Machine-learning estimates, not calculations

Compound; Functional; Remark; Work of separation [J/m²]
Fm-3m Rb2PtCl6(111) on C2/m MnPS3(001); surrogate r2SCAN+rVV10; -; 0.22
tetragonal TiSb2(101)/cubic SrPd2(100) stack; surrogate r2SCAN+rVV10; -; 2.12
R-3m RbDyS2(11-20) on Immm Li2PdO2(001); surrogate r2SCAN+rVV10; -; 0.63
CaFe2O4-type SrY2O4(001)/zinc-blende BeTe(110) stack; surrogate r2SCAN+rVV10; -; 0.96
tetragonal Y2BiO2(101)/tetragonal VNi3(101) stack; surrogate r2SCAN+rVV10; -; 2.49
cubic TaIr3(100)/cubic CsPbBr3(110) stack; surrogate r2SCAN+rVV10; this method failed a lab check: work of separation; 1.18
cubic V3Ge(100)/Td-WTe2(001) stack; surrogate r2SCAN+rVV10; -; 1.36
orthorhombic BaCu2Se2(001)/β-TeO3(0001) stack; surrogate r2SCAN+rVV10; -; 2.49
hexagonal TiB2(0001)/tetragonal ZrAl3(101) stack; surrogate r2SCAN+rVV10; -; 4.59
Pnma Pt3Ge2(100) on P-3m1 HfTe2(0001); surrogate r2SCAN+rVV10; -; 1.07
monoclinic HfTe3(001)/hexagonal Co(0001) stack; surrogate r2SCAN+rVV10; -; 1.35
C15 MgCu2(111)/cubic CuI(111)A stack; surrogate r2SCAN+rVV10; this method failed a lab check: work of separation; 1.26
P-3m1 Co2AlSi2(11-20) on Pm-3m TbHg(111); surrogate r2SCAN+rVV10; -; 2.47
hexagonal WN(0001)/marcasite-type CuSe2(010) stack; surrogate r2SCAN+rVV10; -; 3
Fm-3m HoS(100) on I-42d CuInS2(110); surrogate r2SCAN+rVV10; this method failed a lab check: work of separation; 1.18
cubic TbHg(110)/tetragonal AgInSe2(110) stack; surrogate r2SCAN+rVV10; this method failed a lab check: work of separation; 1.62